Approximate values: calculated results with some random noise added.

At the approximate hybrid DFT (HSE06) level, the (0/+) CTL below the CBM for Mg on Ge's site in alpha-quartz GeO2 (P3121) (remark: the host may rearrange around Mg_Ge(0); the host may rearrange around Mg_Ge(+1)) is about 5.10 eV.
For the S<sub>P</sub>-O<sub>P</sub> complex in GaP (remark: the host may rearrange around O_P–S_P(0)), the approximate hybrid DFT (HSE06) (0/2+) CTL below the CBM is 1.43 eV.
In this work, the (5−/4−) CTL below the CBM for the V<sub>O</sub>-B<sub>Si</sub> complex in zircon-type HfSiO<sub>4</sub> (remark: B_Si–v_O(-4) has rearranged away from the named sites; some electrons of B_Si–v_O(-4) may be the host's own; B_Si–v_O(-4) may not be converged; B_Si–v_O(-5) has rearranged away from the named sites; some electrons of B_Si–v_O(-5) may be the host's own; B_Si–v_O(-5) may not be converged) at the approximate hybrid DFT (HSE06) level is about 0.41 eV.
Result for the Mg<sub>Si</sub>-B<sub>Si</sub> complex in alpha-quartz SiO<sub>2</sub> (remark: B_Si–Mg_Si(-3) may not be converged), approximate hybrid DFT (HSE06) level, (3−/2−) CTL below the CBM: 2.56 eV.
This section concerns the P<sub>Si</sub>-Cl<sub>C</sub> complex in 4H-SiC, whose (2+/3+) CTL below the CBM in approximate hybrid DFT (HSE06) is 2.4 eV.
Approximate hybrid DFT (HSE06) (−/+) CTL below the CBM for the C<sub>i</sub>-P<sub>C</sub> complex in cubic diamond (C) (remark: P_C–C_i(+1) is lower with its parts further apart; the host may rearrange around P_C–C_i(-1)): 3.8 eV.
The entry for N on C's site next to a vacancy of C in 3C-SiC (F-43m) records the approximate hybrid DFT (HSE06) (0/+) CTL below the CBM as about 0.2 eV.
Property: (+/2+) CTL below the CBM; system: the F<sub>i</sub>-B<sub>C</sub> complex in 4H-SiC; approximate hybrid DFT (HSE06) value: about 2.23 eV.
Density functional theory with approximate hybrid DFT (HSE06) puts the (2−/+) CTL below the CBM for the Li<sub>Ga</sub>-C<sub>N</sub> complex in GaN (remark: C_N–Li_Ga can rearrange into a lower defect) at about 2.09 eV.
The approximate hybrid DFT (HSE06) functional places the (2+/3+) CTL below the CBM for the C<sub>Al</sub>-C<sub>Al</sub> complex in corundum (Al<sub>2</sub>O<sub>3</sub>) at 7.7 eV.
The (−/+) CTL below the CBM for a vacancy of Al next to a vacancy of O in rhombohedral LaAlO3 (R-3c) (remark: the host may rearrange around v_Al–v_O(+1)), according to approximate hybrid DFT (HSE06), is 4.58 eV.
At the approximate hybrid DFT (HSE06) level, the (−/0) CTL below the CBM for Be on Si's site next to interstitial F in 4H-SiC (P63mc) (remark: Be_Si–F_i can rearrange into a lower defect) is about 2.7 eV.
Based on approximate hybrid DFT (HSE06), the (0/+) CTL below the CBM for the H<sub>i</sub>-V<sub>Zn</sub> complex in ZnO is estimated at about 2.1 eV.
Evaluating the (0/+) CTL below the CBM for P on C's site next to interstitial H in C (Fd-3m) with approximate hybrid DFT (HSE06) gives about 4.01 eV.
For Zn on Al's site next to a vacancy of Al in wurtzite AlN (P63mc) (remark: Zn_Al–v_Al(-4) may not be converged; Zn_Al–v_Al can rearrange into a lower defect), the (4−/3−) CTL below the CBM expected from approximate hybrid DFT (HSE06) is about 2.2 eV.
Estimated (+/2+) CTL below the CBM for the Zn<sub>Al</sub>-La<sub>Al</sub> complex in alpha-Al<sub>2</sub>O<sub>3</sub> (remark: the host may rearrange around La_Al–Zn_Al(+2)) (approximate hybrid DFT (HSE06)): 7.80 eV.
